Output of a DFT surrogate:

According to ML-r2SCAN+rVV10, the CuZn(110)/molybdenum ditelluride monolayer junction has a rigid work of separation of 0.70 J/m2.
According to ML-r2SCAN+rVV10, the tungsten(110)/molybdenum disulfide monolayer junction has a rigid work of separation of 1.91 J/m2.
At the ML-r2SCAN+rVV10 level, the magnesium(10-10)/α-In2Se3 monolayer (octahedral indium down) junction shows a rigid work of separation of 2.40 J/m2.
According to ML-r2SCAN+rVV10, the niobium nitride (100)/molybdenum ditelluride monolayer junction has a rigid work of separation of 1.15 J/m2.
At the ML-r2SCAN+rVV10 level, the nickel monoaluminide (110)/WSSe monolayer (S side down) junction shows a rigid work of separation of 0.65 J/m2.
According to ML-r2SCAN+rVV10, the titanium diselenide/zirconium diselenide monolayer junction has a rigid work of separation of 0.25 J/m2.
According to ML-r2SCAN+rVV10, the titanium disulfide/zirconium triselenide monolayer junction has a rigid work of separation of 0.30 J/m2.
According to ML-r2SCAN+rVV10, monolayer BiOBr on Ta2Se has a rigid work of separation of 0.27 J/m2.
According to ML-r2SCAN+rVV10, the tungsten(100)/tin monoxide monolayer junction has a rigid work of separation of 2.70 J/m2.
At the ML-r2SCAN+rVV10 level, the zinc(10-10)/germanium selenide monolayer junction shows a rigid work of separation of 0.56 J/m2.
According to ML-r2SCAN+rVV10, monolayer α-In2Se3 (octahedral In down) on Re(10-10) has a rigid work of separation of 4.57 J/m2.
At the ML-r2SCAN+rVV10 level, the antimony(01-12)/α-In2Se3 monolayer (octahedral indium down) junction shows a rigid work of separation of 0.36 J/m2.
At the ML-r2SCAN+rVV10 level, the HfSiS/WSSe monolayer (Se side down) junction shows a rigid work of separation of 0.30 J/m2.
According to ML-r2SCAN+rVV10, the gold(111)/molybdenum ditelluride monolayer junction has a rigid work of separation of 0.77 J/m2.
At the ML-r2SCAN+rVV10 level, the cobalt disilicide (110)/MoSSe monolayer (Se side down) junction shows a rigid work of separation of 0.59 J/m2.
According to ML-r2SCAN+rVV10, the niobium(110)/phosphorene monolayer junction has a rigid work of separation of 5.18 J/m2.